1. Al2 In3 Sr3 [Cmcm]: ML-r²SCAN estimated band gap Eg 0.00 eV
2. Al4Sn5Ga [P4/mmm]: ML-r²SCAN estimated band gap Eg 0.00 eV